Estimated by a model fitted to DFT

We ran ML-predicted r2SCAN+rVV10 on cubic FeSi(110) on top of orthorhombic PtO2(100) and found that its work of separation is 4.2 J/m². We ran ML-predicted r2SCAN+rVV10 on Pt3Sn(111) on an Y-terminated YB2(11−21) substrate (remark: this method has passed no lab check, and failed one on pairs that react) and found that its work of separation is 3.1 J/m². We ran ML-predicted r2SCAN+rVV10 on tetragonal MoSi2(110) on top of rhombohedral RbHoO2(10-14) (remark: this method failed a lab check: work of separation) and found that its work of separation is 0.9 J/m². We ran ML-predicted r2SCAN+rVV10 on hexagonal Ru(0001) on top of trigonal SnS2(0001) (remark: this method failed a lab check: work of separation) and found that its work of separation is 2.3 J/m². When NaCl-type InTe(100) on top of tetragonal SrGa4(103) is calculated with ML-predicted r2SCAN+rVV10, the work of separation is 0.9 J/m². When I41/amd TiO2(101) on P-3m1 La2O3(0001) is calculated with ML-predicted r2SCAN+rVV10, the work of separation is 1.7 J/m². When R-3m BaGeF6(11-20) on R-3m RbLaS2(10-14) is calculated with ML-predicted r2SCAN+rVV10, the work of separation is 0.4 J/m². We ran ML-predicted r2SCAN+rVV10 on P-3m1 Mg3Sb2(0001) on P-3m1 CaZn2P2(10-11) and found that its work of separation is 0.9 J/m².